Sb (space group R-3m), dilute Cr solute by ML-r2SCAN+rVV10 → heat of solution with respect to the pure elemental solute 1.0 eV
a-Ga₀.₂₃As₀.₂₅Te₀.₄Se₀.₁₂ by ML-r2SCAN+rVV10 (remark: a learned potential made the glass) → modulus of elasticity 26 GPa